Calculated results with some random noise added

Calculations on the C_O-Ti_Ga pair in β-Ga2O3 with approximate HSE06 (remark: the host may rearrange around C_O–Ti_Ga(+5); C_O–Ti_Ga(+5) may not be converged) yield a thermodynamic +5/+3 level above the valence band of 1.29 eV. Calculations on S at a site normally held by O with interstitial O as its nearest neighbour in α-quartz SiO2 with approximate HSE06 yield an energy released by the reaction S_O(+1) + O_i(0) → S_O–O_i(+1) of 3.66 eV.